{"compound": "AlN(10-10) (P6₃mc)/GaS(0001) (P6₃/mmc) heterostructure, lattice match 2", "method": "ML-r2SCAN+rVV10 with HSE06 band edges", "valence band discontinuity ΔE_v (positive if higher in AlN) [eV]": -0.48}
{"compound": "GdScO₃(110) (Pnma)/OsAl₂(001) (I4/mmm) heterostructure", "method": "ML-r2SCAN+rVV10 with HSE06 band edges", "remark": "4f levels left out", "valence band discontinuity ΔE_v (positive if higher in GdScO₃) [eV]": -3.74}
{"compound": "P-4m2 AlInAs2(100) [zincblende (110)] on F-43m CdS(110)", "method": "ML-r2SCAN+rVV10 with HSE06 band edges", "valence band discontinuity ΔE_v (positive if higher in AlInAs₂) [eV]": 1.42}
{"compound": "AgAuF₄(100) (I4/mcm)/SnO₂(101) (P4₂/mnm) heterostructure, lattice match 2", "method": "ML-r2SCAN+rVV10 with HSE06 band edges", "valence band discontinuity ΔE_v (positive if higher in AgAuF₄) [eV]": 0.76}
{"compound": "P-3m1 Sm2O2S(01-11) on Pm-3m BaSnO3(100)", "method": "ML-r2SCAN+rVV10 with HSE06 band edges", "remark": "4f levels left out", "valence band discontinuity ΔE_v (positive if higher in Sm₂O₂S) [eV]": 1.32}
{"compound": "BeO(10-10) (P6₃mc)/ZrGeTe₄(010) (Cmc2₁) heterostructure", "method": "ML-r2SCAN+rVV10 with HSE06 band edges", "valence band discontinuity ΔE_v (positive if higher in BeO) [eV]": -3.67}
{"compound": "Na₂Se(111) (Fm-3m)/GeSb₂Te₄(0001) (R-3m) heterostructure", "method": "ML-r2SCAN+rVV10 with HSE06 band edges", "valence band discontinuity ΔE_v (positive if higher in Na₂Se) [eV]": -0.39}
{"compound": "CaBr₂(110) (Pnnm)/BaTiO₃(100) (Amm2) heterostructure, lattice match 2", "method": "ML-r2SCAN+rVV10 with HSE06 band edges", "valence band discontinuity ΔE_v (positive if higher in CaBr₂) [eV]": 0.81}
{"compound": "I-43d Bi4Ge3O12(100) on P63/mmc WSe2(0001)", "method": "ML-r2SCAN+rVV10 with HSE06 band edges", "valence band discontinuity ΔE_v (positive if higher in Bi₄Ge₃O₁₂) [eV]": -2.58}
{"compound": "MgCl₂(0001) (P-3m1)/SrS(100) (Fm-3m) heterostructure", "method": "ML-r2SCAN+rVV10 with HSE06 band edges", "valence band discontinuity ΔE_v (positive if higher in MgCl₂) [eV]": -4.04}
{"compound": "SiO₂(110) (I-42d)/AlGaAs₂(001) (P-4m2) [zincblende (100)] heterostructure", "method": "ML-r2SCAN+rVV10 with HSE06 band edges", "valence band discontinuity ΔE_v (positive if higher in SiO₂) [eV]": -4.07}
{"compound": "K₂PtCl₄(100) (P4/mmm)/KBr(100) (Fm-3m) heterostructure", "method": "ML-r2SCAN+rVV10 with HSE06 band edges", "valence band discontinuity ΔE_v (positive if higher in K₂PtCl₄) [eV]": 0.86}